Machine-learning estimates, not calculations

cubic MgAu(110) deposited on tetragonal CuInS2(110) by surrogate r²SCAN+rVV10 (remark: this method failed a lab check: work of separation) → work of separation 1.1 J m-2
Cmcm VB(001) on I4/mmm VNi3(112) by surrogate r²SCAN+rVV10 → work of separation 5.09 J m-2
cubic Laves phase PrMg2(110) deposited on t-ZrO2(100) by surrogate r²SCAN+rVV10 (remark: this method failed a lab check: work of separation) → work of separation 1.74 J m-2
inverse perovskite Ti3AlN(100) deposited on rhombohedral LiRhO2(10-14) by surrogate r²SCAN+rVV10 (remark: this method failed a lab check: work of separation) → work of separation 4.18 J m-2
cubic V3Si(110) deposited on tetragonal NbAs(001) by surrogate r²SCAN+rVV10 → work of separation 4.84 J m-2
orthorhombic PtSi(101) deposited on orthorhombic MoO3(100) by surrogate r²SCAN+rVV10 (remark: this method failed a lab check: work of separation) → work of separation 1.07 J m-2
orthorhombic CoB(001) deposited on face-centered cubic Pt(100) by surrogate r²SCAN+rVV10 → work of separation 4.55 J m-2
Pm-3m K3OI(100) on P-42m AgIn5Se8(001) by surrogate r²SCAN+rVV10 → work of separation 0.82 J m-2